# ML estimates for materials that may not exist (not calculations)

When SrCoAs₂O₇ in P2₁/c, no. 14 is calculated with ML-r²SCAN+U shifted to the HSE06 gap, the birefringence at long wavelengths is 0.029.